A fitted model's guesses (not simulated directly)

Zr₅Sc₃Ti₃Rh₉ (space group P1, no. 1) by ML-r2SCAN => net spin moment 0.001 Bohr magnetons per atom
YSc8AlNi2Rh3 (space group P4mm) by ML-r2SCAN => net spin moment 0.008 Bohr magnetons per atom
Li₅AlF₈ (space group P4₃32, no. 212) by ML-r2SCAN => net spin moment 0.000 Bohr magnetons per atom
Co2RhIn (space group Fm-3m) by ML-PBEsol => net spin moment 0.884 Bohr magnetons per atom
Ag₂Sb₂Te₄Se (space group R3̄m, no. 166) by ML-HSE06+D3 => net spin moment 0.000 Bohr magnetons per atom
CuRhZn (space group Cmcm, no. 63) by ML-r2SCAN => net spin moment 0.001 Bohr magnetons per atom
YAl7Sn8Sb8O48 (space group Cmm2) by ML-r2SCAN+U => net spin moment 0.000 Bohr magnetons per atom
Ba₇MnZn₂O₅ (space group P2₁/c, no. 14) by ML-r2SCAN+rVV10 => net spin moment 0.001 Bohr magnetons per atom
La2ZrS (space group Cmcm) by ML-r2SCAN+rVV10 => net spin moment 0.001 Bohr magnetons per atom
Sc₂₃WSe₂₄O₂₄ (space group P1, no. 1) by ML-r2SCAN => net spin moment 0.011 Bohr magnetons per atom
Ni₂Mo₈H₂O₁₇ (space group Cc, no. 9) by ML-r2SCAN+U+rVV10 => net spin moment 0.001 Bohr magnetons per atom
HgCe₅Te₄ (space group P4/mmm, no. 123) by ML-r2SCAN+rVV10 => net spin moment 0.009 Bohr magnetons per atom